Learned estimates of DFT results for known or invented materials (not calculations)

Os(0001) on a ZrSi(210) substrate by ML-r2SCAN+rVV10 (remark: this method failed a lab check) → adhesion work (no more than twice the surface energy of the metal) 4.19 J/m^2
Pb(111) on a LiTaO3(11−20) substrate by ML-r2SCAN+rVV10 (remark: this method failed a lab check) → adhesion work (no more than twice the surface energy of the metal) 0.405 J/m^2
Pd(001) on an OsB2(110) substrate by ML-r2SCAN+rVV10 (remark: this method failed a lab check) → adhesion work (no more than twice the surface energy of the metal) 4.14 J/m^2
Sn(100) on a PtCoO2(01−12) substrate by ML-r2SCAN+rVV10 (remark: this method failed a lab check) → adhesion work (no more than twice the surface energy of the metal) 1.19 J/m^2
Cr(110) on a MoB2(10−14) substrate by ML-r2SCAN+rVV10 (remark: this method failed a lab check) → adhesion work (no more than twice the surface energy of the metal) 4.21 J/m^2
TiAl(101) on a W5Si3(101) substrate by ML-r2SCAN+rVV10 (remark: this method failed a lab check) → adhesion work (no more than twice the surface energy of the metal) 3.95 J/m^2
Pd(001) on Sn-ended SrSnO3(010) (orthorhombic perovskite structure) by ML-r2SCAN+rVV10 (remark: this method failed a lab check) → adhesion work (no more than twice the surface energy of the metal) 1.87 J/m^2
Pb(111) on a corundum-type In2O3(0001) substrate by ML-r2SCAN+rVV10 (remark: this method failed a lab check) → adhesion work (no more than twice the surface energy of the metal) 0.92 J/m^2
RuAl(110) on a Si2N2O(010) substrate by ML-r2SCAN+rVV10 (remark: this method failed a lab check) → adhesion work (no more than twice the surface energy of the metal) 2.35 J/m^2
Pd(001) on a KMgF3(110) substrate by ML-r2SCAN+rVV10 (remark: this method failed a lab check) → adhesion work (no more than twice the surface energy of the metal) 0.62 J/m^2
W(110) on MgO(110) (rock salt structure) by ML-r2SCAN+rVV10 (remark: this method failed a lab check) → adhesion work (no more than twice the surface energy of the metal) 2.30 J/m^2
CoAl(110) on YAlO3(100) (orthorhombic perovskite structure) by ML-r2SCAN+rVV10 (remark: this method failed a lab check) → adhesion work (no more than twice the surface energy of the metal) 1.49 J/m^2
Na(110) on a BaWO4(001) substrate by ML-r2SCAN+rVV10 (remark: this method failed a lab check) → adhesion work (no more than twice the surface energy of the metal) 0.364 J/m^2
NiAl(110) on a BeO(11−20) substrate by ML-r2SCAN+rVV10 (remark: this method failed a lab check) → adhesion work (no more than twice the surface energy of the metal) 0.62 J/m^2
Mo(110) on a Mo2N(100) substrate by ML-r2SCAN+rVV10 (remark: this method failed a lab check) → adhesion work (no more than twice the surface energy of the metal) 4.50 J/m^2
Ru(0001) on a Mo-terminated Mo2B(001) substrate by ML-r2SCAN+rVV10 (remark: this method failed a lab check) → adhesion work (no more than twice the surface energy of the metal) 5.9 J/m^2
Li(110) on a Ta3N5(011) substrate by ML-r2SCAN+rVV10 (remark: this method failed a lab check) → adhesion work (no more than twice the surface energy of the metal) 1.10 J/m^2
Pt3Sn(111) on RhSi(110) (FeSi structure) by ML-r2SCAN+rVV10 (remark: this method failed a lab check) → adhesion work (no more than twice the surface energy of the metal) 2.93 J/m^2
CuAu(101) on an α-silicon nitride-type Si3N4(0001) substrate by ML-r2SCAN+rVV10 (remark: this method failed a lab check) → adhesion work (no more than twice the surface energy of the metal) 1.49 J/m^2
Pt3Sn(111) on a corundum-type Ga2O3(11−20) substrate by ML-r2SCAN+rVV10 (remark: this method failed a lab check) → adhesion work (no more than twice the surface energy of the metal) 1.14 J/m^2
AgMg(110) on a MgB2(10−11) substrate by ML-r2SCAN+rVV10 (remark: this method failed a lab check) → adhesion work (no more than twice the surface energy of the metal) 1.95 J/m^2
AgMg(110) on a rock salt-type TaN(001) substrate by ML-r2SCAN+rVV10 (remark: this method failed a lab check) → adhesion work (no more than twice the surface energy of the metal) 1.73 J/m^2
Cd(0001) on a Pd2Si(10−11) substrate by ML-r2SCAN+rVV10 (remark: this method failed a lab check) → adhesion work (no more than twice the surface energy of the metal) 0.92 J/m^2
Ca(111) on Ga2O3(01−12) (corundum structure) by ML-r2SCAN+rVV10 (remark: this method failed a lab check) → adhesion work (no more than twice the surface energy of the metal) 1.21 J/m^2